Estimates, from a fitted model

For each compound: ML-estimated elastic stiffness constant C12 [gigapascals]; ML-estimated atomic volume [Å³]; ML-estimated formation enthalpy per atom [eV/at.]; ML-estimated Youngs modulus [GPa]; ML-estimated melting point [K]
Fe1 Ni1 Pt1 is 162, 12.89, -0.19, 200, 1632
Nd3 O12 Tm5 is 110, 14.67, -3.86, 180, 2465
Al1 Co2 Pb1 Tm3 is 54, 20.5, -0.49, 110, 1365
Ca15 P2 Sb9 Zn1 is 24.5, 28.9, -1.13, 61, 1598
Nb₀.₆₇Mn₂.₃₃ is 41.0, 13.45, -0.12, 210, 1673
Ag1 Rh1 Se2 is 62, 19.78, -0.35, 60, 1189
Ge₀.₇C₀.₃ is 67, 15.73, 0.27, 200, 1241
Se₀.₉₇Te₀.₀₃O₂ is 22.4, 14.67, -0.80, 36, 616
Br2 O5 is 11.5, 15.94, 0.03, 28, 378
B₀.₀₂C₀.₉₈ is 124, 6.11, -0.01, 900, 2194
CsBaF3 is 23.2, 23.5, -3.64, 42, 1282
O8 Te2 Zr1 (P2₁3) is 77, 14.69, -1.82, 130, 1511
Cd₀.₀₈Hg₀.₉₂Te is 38.7, 33.6, -0.19, 37, 898
As2 Sr3 is 24.5, 32.3, -1.24, 50, 1797
Cl2 Cs1 F2 Tb1 is 19.5, 24.3, -3.30, 46, 1156
Eu2 Hf2 O7 is 104, 13.28, -3.71, 240, 2520